Predictions of a model fitted to DFT for known or invented materials (not calculations).

With ML-r2SCAN with HSE06 band edges, we obtain for the interface between Ti3Ir and GaN (000-1) (remark: this method failed a lab check) an electron barrier of 0.75 eV.
Calculations on ThGa in Pnma with ML-r²SCAN yield a bulk modulus of 80 GPa.
Calculations on the KTaO3/Ca0.5Pb0.5SnO3 interface (substrate: GdScO3(001)) with an ML model of a dielectric-dependent hybrid + SOC (remark: this method failed a lab check) yield a hole barrier from the first layer into the second of -0.85 eV.
Calculations on HfW2 on Si(111), with segregated Mo with ML-r2SCAN with HSE06 band edges (remark: this method failed a lab check) yield an electron barrier of 0.39 eV.
With ML-r²SCAN, we obtain for FeMnBiBaO5 in P4/nmm, no. 129 a mean electron effective mass of 1.24 m_e.
Calculations on the InSe (0001) [P63/mmc]/tetragonal BaTe3 (101) interface, fit 2 with ML-r2SCAN+rVV10 with HSE06 band edges yield a valence offset (film less substrate) of -0.47 eV.
With ML-r²SCAN, we obtain for SrNi6Ge5Ru in P1 (remark: without LO-TO splitting) a highest zone-center phonon frequency of 316 cm-1.
Calculations on CaLa3AlSe7 in P63 with ML-r²SCAN yield a mean electron effective mass of 1.52 m_e.